# Learned estimates of DFT results for real and hypothetical materials

Crystal, Space group, Method, Electron-phonon resistivity at 300 K [μΩ·cm]
GaZnLa, P6_3mc, ML-DFT-r2SCAN, 56
Tc2P, P-62m, ML-DFT-r2SCAN, 120
Pd4Ca3Si4, Immm, ML-DFT-r2SCAN, 30.5
Pd3Fe2, F-43m, ML-DFT-r2SCAN, 6.3
Sr3Ge4B8Os12, Pm, ML-PBEsol + SOC, 91
Hf3TiN5, Cm, ML-DFT-r2SCAN, 64
Hf3GaB, Cmcm, ML-DFT-r2SCAN, 43.5
AgSmSn2P2, P-3m1, ML-DFT-r2SCAN, 42.5
LiNi3, I4/mmm, ML-DFT-r2SCAN, 7.0
Ni3InZn2, P-6m2, ML-DFT-r2SCAN, 7.9
Mn2Zr2La, C2/m, ML-DFT-r2SCAN, 139
NbBaS3, P6_3/mmc, ML-PBEsol + SOC, 128
Ni6GeRh39W2, P1, ML-DFT-r2SCAN, 42.4
WTi2N4, Pbam, ML-DFT-r2SCAN, 71
Pr2BRe2, C2/m, ML-DFT-r2SCAN, 84
CrRh4Ir, Cmmm, ML-DFT-r2SCAN, 11.2